- a-B₀.₅₈Mg₀.₄₂O₁.₂₉: ML-r2SCAN with HSE06's shift (remark: a learned potential made the glass; this method failed a lab check) estimated Tauc gap 6.59 eV
- amorphous antimony-tellurium-sulfur (20 at.% Sb, 40 at.% Te and 40 at.% S): ML-r2SCAN with HSE06's shift (remark: a learned potential made the glass; this method failed a lab check) estimated Tauc gap 0.77 eV